{"formula": "rubidium hexafluoroplatinate(IV)", "sg": "P42/mnm", "xc": "ML-DFT (r2SCAN)", "electron effective mass [m₀]": 4}
{"formula": "ordered Cs0.5Li0.5PbCl3", "sg": "P1", "xc": "ML-r2SCAN+rVV10", "electron effective mass [m₀]": 0.8}
{"formula": "K6NaInBrF9", "sg": "R3m", "xc": "ML-DFT (r2SCAN)", "electron effective mass [m₀]": 0.6}
{"formula": "Rb2AuH3", "sg": "C2/c", "xc": "ML-DFT (r2SCAN)", "electron effective mass [m₀]": 0.5}
{"formula": "Mg2ScSbN4", "sg": "P2/c", "xc": "ML-r2SCAN+rVV10", "electron effective mass [m₀]": 0.5}
{"formula": "Ba5Th2GaN7", "sg": "Pm", "xc": "ML-r2SCAN, without spin-orbit coupling, over all directions", "electron effective mass [m₀]": 0.6}
{"formula": "ScHfTaO6", "sg": "P42nm", "xc": "ML-DFT (r2SCAN)", "electron effective mass [m₀]": 2.0}
{"formula": "MgPbCN2Cl2", "sg": "P-1", "xc": "ML-DFT (r2SCAN)", "electron effective mass [m₀]": 1.1}
{"formula": "NaTlSe2", "sg": "R-3m", "xc": "ML-DFT (r2SCAN)", "electron effective mass [m₀]": 0.3}
{"formula": "Ag5CrCl8", "sg": "Cmmm", "xc": "ML-r2SCAN+U", "electron effective mass [m₀]": 10}
{"formula": "NaAt", "sg": "Fm-3m", "xc": "ML-r2SCAN+rVV10", "electron effective mass [m₀]": 0.21}
{"formula": "Rb9ThMg2Ta3Te16", "sg": "P212121", "xc": "ML-r2SCAN+rVV10", "electron effective mass [m₀]": 3}